orthorhombic strontium calcium silver silicide SrCaAgSi (Amm2, #38); ML-r2SCAN meta-GGA; absorptive part of the interband relative permittivity at 5 eV 4.6
monoclinic intermetallic CaMg9Ni3 (C2/m, #12); ML-r2SCAN meta-GGA; absorptive part of the interband relative permittivity at 5 eV 2.4
orthorhombic intermetallic Ca2Ta9Zn3Au6 (Immm, #71); ML-r2SCAN meta-GGA; absorptive part of the interband relative permittivity at 5 eV 8.5
monoclinic AsBa3La7S2Te7 (C2/m, #12); ML-r2SCAN+rVV10; absorptive part of the interband relative permittivity at 5 eV 7.9
rhombohedral intermetallic PtRhZn2 (R-3m, #166); ML-r2SCAN meta-GGA; absorptive part of the interband relative permittivity at 5 eV 5.7
monoclinic intermetallic Ca8PdAu2 (C2/m, #12); ML-r2SCAN meta-GGA; absorptive part of the interband relative permittivity at 5 eV 3.4
rhombohedral NiPt2Sb4Si2Ta3 (R3, #146); ML-r2SCAN meta-GGA; absorptive part of the interband relative permittivity at 5 eV 12
PrIr3Si2 (P6/mmm); ML-r2SCAN meta-GGA; absorptive part of the interband relative permittivity at 5 eV 7.6